Approximate values: calculated results with some random noise added.

As for a C-on-O substitution in hexagonal lanthana (remark: the host may rearrange around C_O(+4)), the metastable (4+/3+) defect level above the top of the valence band with approximate HSE06 hybrid DFT comes out at 3.49 eV.
The approximate PBE0 result for the metastable (2+/+) defect level above the top of the valence band of interstitial O next to interstitial O in InGaZnO4 (P2/m, an ordered alloy) is 1.43 eV.
Question: For a pair made of a C-on-O substitution and H in an interstitial position in o-hafnia (Pca21) (remark: C_O–H_i(+5) may not be converged), what is the metastable (6+/5+) defect level above the top of the valence band in approximate HSE06 hybrid DFT? Answer: about 1.5 eV.
The approximate HSE06 hybrid DFT functional places the metastable (-/2-) defect level above the top of the valence band for a pair made of a Ca-on-Y substitution and a Ge-on-Y substitution in cubic yttria (Ia-3) at 3.53 eV.
Our approximate r2SCAN meta-GGA estimate of the metastable (2+/+) defect level above the top of the valence band for a pair made of a Si-on-Al substitution and a Si-on-Al substitution in 2H-aluminum nitride is about 4.8 eV.
The predicted metastable (+/0) defect level above the top of the valence band for a pair made of a Sr-on-Hf substitution and a Sr-on-Hf substitution in polar orthorhombic hafnia (Pca21), using approximate r2SCAN meta-GGA, is about -0.21 eV.
Result for a pair made of a Zn-on-Ga antisite and a missing Ga atom in InGaZnO4 (IGZO) (P2/m, ordered alloy), approximate HSE06 hybrid DFT level, metastable (2-/3-) defect level above the top of the valence band: 1.91 eV.
If approximate r2SCAN meta-GGA is used for a pair made of an Al-on-Si substitution and a Si-on-N antisite in β-silicon nitride, the resulting metastable (+/0) defect level above the top of the valence band is 1.10 eV.
With exchange and correlation described by approximate r2SCAN meta-GGA, the metastable acceptor ionization energy (0/-) for a pair made of a B-on-Mg substitution and a Ga-on-Mg substitution in MgO (magnesia) (Fm-3m) is 5.2 eV.
For the metastable (+/0) defect level above the top of the valence band for a pair made of an Al-on-Y substitution and a N-on-O substitution in bixbyite yttria, the approximate HSE06 hybrid DFT value is 2.14 eV.
The table lists the approximate r2SCAN meta-GGA metastable (2+/+) defect level above the top of the valence band for a pair made of an Al-on-Zn substitution and H in an interstitial position in zinc-blende ZnSe (F-43m) as about 1.3 eV.
As for a pair made of a Zr-on-La substitution and a missing La atom in A-type lanthana (remark: the host may rearrange around Zr_La–v_La(0)), the metastable acceptor ionization energy (0/-) with approximate HSE06 hybrid DFT comes out at 2.06 eV.
The approximate r2SCAN meta-GGA result for the metastable (-/2-) defect level above the top of the valence band of a pair made of an Y-on-Hf substitution and a missing O atom in ordered Hf0.5Zr0.5O2 (Pc, ordered alloy) is about 4.82 eV.
